A machine-learned model estimated all of the following values to approximate the stated functional; they are not calculations or measurements. Some random noise has been added.

In this work, the relaxed separation work for the interface between Ir(001) and NaF(001) (rock salt type) containing a sheet density of 4.3e14 Ti atoms per cm² (remark: not checked against measurements) at the ML-estimated r2SCAN meta-GGA level is 1.09 J/m^2.
Note that the ML-estimated HSE06 hybrid DFT complex binding energy (neutral defects, positive = bound) for P on F's site next to Zr on Ca's site in CaF2 (Fm-3m) is 4.2 eV.
Estimated relaxed adhesion energy (work per area to split the interface, minimized over which surface keeps the impurity) for an interface holding Al at 9.1 atoms per nm² between RuAl(110) and MoB(112) (α-MoB type) (remark: this method has passed no lab check, and failed one on pairs that react) (ML-estimated r²SCAN+rVV10): about 3.3 J/m^2.
As for Li at an interstitial site at the interface that Si(110) forms with ScAg (remark: an idealized interface), the interfacial segregation energy with ML-estimated r2SCAN meta-GGA comes out at about -0.3 eV.
Using ML-estimated HSE06 hybrid DFT, we find that the complex binding energy (isolated defects minus complex) for neutral defects for a C-on-O substitution complexed with a Cr-on-Al substitution in rhombohedral lanthanum aluminum oxide (#167) is about 3.2 eV.
ML-estimated HSE06 hybrid DFT puts the binding energy of the complex (neutral defects, positive if bound) for the (Al_Ge + Fe_Ge) complex in zinc-blende SiGe (modeled as an ordered alloy) at 0.3 eV.
For an extra Zn atom between lattice sites at the interface of Si3Ge(001) with an overlayer of amorphous Sc2O3 (remark: an idealized interface; a learned potential made the glass), ML-estimated r2SCAN meta-GGA gives the interfacial segregation energy (energy at the preferred interface site, taking the semiconductor interior as zero) as about -1.55 eV.
Property: stepwise interstitial binding energy; system: interstitial Ag bound to the dopant-decorated vacancy S3V in diamond cubic Si (remark: all defects neutral); ML-estimated HSE06 hybrid DFT value: 3.2 eV.
Result for the H interstitial where amorphous Ba0.8La0.2O1.1 meets Si(100) (remark: an idealized interface; a learned potential made the glass), ML-estimated r2SCAN meta-GGA level, best-site segregation energy: -0.7 eV.
We report the ML-estimated HSE06 hybrid DFT association energy (positive = bound) for neutral defects for a pair made of a Sr-on-Ga substitution and the Al interstitial in CuAu-I ordered InGaAs2 (P-4m2, No. 115, ordered alloy) as about 1.59 eV.
We consider a complex of one As atom in place of a host S atom and a single B adatom at nearest-neighbour separation in single-layer MoS2, for which the ML-estimated HSE06 hybrid DFT pair binding energy (energy of the isolated neutral defects minus that of the neutral pair) is about 2.1 eV.
Here the pairing energy (neutral pair from neutral constituents, positive = bound) for the beryllium–bismuth complex (Be$_\text{Si}$–Bi$_\text{N}$) in beta-Si$_3$N$_4$ is given by ML-estimated HSE06 hybrid DFT as 4.37 eV.
Estimated Eb (neutral defects, positive = bound) for N on O's site next to interstitial Mo in β-Ga2O3 (C2/m) (ML-estimated HSE06 hybrid DFT): about 3.94 eV.
At the ML-estimated r2SCAN meta-GGA level, the segregation energy (negative when the best interface site is more stable than a site inside the semiconductor) for C at an interstitial site at the AuGa2 (fluorite type)/SiGe(100) interface (remark: an idealized interface) is about -1.82 eV.
We report the ML-estimated r2SCAN meta-GGA solute segregation energy (energy with the dopant at its preferred interface site less that with it in the semiconductor) for P at a site normally held by Si at an interface site in the Pd2B/Si(100) stack (remark: an idealized interface) as about -0.9 eV.
ML-estimated HSE06 hybrid DFT predicts the binding energy (cost of moving the two defects far apart, all species neutral) for the nearest-neighbour configuration of one B atom adsorbed on the sheet and one Cu atom in place of a host Mo atom in single-layer MoSe2 to be about 3.0 eV.
